compound; space group; theory; onset of direct absorption at 10 per μm [eV]
Ca2 O18 Sn7; P-1; ML-r2SCAN shifted to the HSE06 gap; 4.95
Bi2 Cl1 I1 Te2; I41md; ML-r2SCAN+rVV10 shifted to the HSE06 gap; 2.17